Surrogate-model predictions for real and hypothetical materials.

Compound & Space group & System & Method & Remark & Result \\
\hline
amorphous SiO2/HfO2 with an oxide layer of 75% Ta and 25% Ce & - & - & ML-r2SCAN & a learned potential made the glass; this method failed a lab check; the HfO2 is largely crystalline & threshold-voltage change (ΔV$_{TH}$) -0.384 V \\
orthorhombic BaSi$_2$B$_2$O$_8$ & No. 62 & - & ML-r2SCAN & - & effective hole mass 12.0 mₑ \\
CuBa2CaSe4 & Cm & (010) surface & ML-r2SCAN+rVV10 & - & specific surface energy 0.58 J m-2 \\
amorphous Fe70P25Mo5 & - & - & ML-r2SCAN & a learned potential made the glass & density ρ 7.16 g/cc \\
tetragonal Mn-Hf-Rh compound MnHfRh$_6$ & No. 123 & - & ML-r2SCAN & - & heat of formation -0.49 eV per atom \\
a-Mo$_{11}$C$_{89}$ (mass density 2.559 g cm⁻³) & - & - & ML-r2SCAN+rVV10 & a learned potential made the glass & E-modulus 361 GPa \\
tetragonal iridium zinc antimonide (IrZn$_2$Sb) & No. 92 & (101) slab & an ML model of the study of adsorption in HSE06 (starting from r2SCAN's structures) & - & HSE06 adsorption energy of OH -0.18 eV \\
amorphous Zn39Sn38B23 oxide & - & - & ML-r2SCAN+rVV10 & a learned potential made the glass & formation energy relative to the pure elements -1.86 eV per atom \\
orthorhombic Ba-Mg-Zr-Ga compound Ba$_3$Mg$_4$Zr$_3$Ga$_{11}$ & No. 38 & Vac$_{\mathrm{Ga}}^{×}$, Ga-rich & ML-r2SCAN & - & defect formation enthalpy ΔH$_f$ 1.17 eV \\
orthorhombic molybdenum phosphide (MoP$_2$) & No. 36 & - & ML-r2SCAN & without LO-TO splitting & top zone-centre optical mode 503 cm⁻¹ \\
orthorhombic Ga$_2$BeGeN$_4$ & No. 31 & - & ML-r2SCAN & - & static dielectric constant ε$_0$ 9.8 \\
As2H9C6 & P21/m & - & ML-r2SCAN+rVV10 & - & CBM effective mass 1.63 mₑ \\
Tl2CdZnTi2O9 & P21/c & - & ML-HSE06 & - & optical permittivity ε$_{opt}$ 5.47 \\
orthorhombic Ba-Ti-Nb-Al compound BaTiNb$_2$Al$_2$(101) surface & No. 63 & - & ML-PBEsol & - & specific surface energy 1.24 J m-2 \\
rhombohedral GaCdAsO & No. 146 & - & ML-r2SCAN+rVV10 & - & CBM effective mass 0.095 mₑ \\
V2N & P312 & (0001) surface & ML-PBEsol & - & work function 4.96 eV \\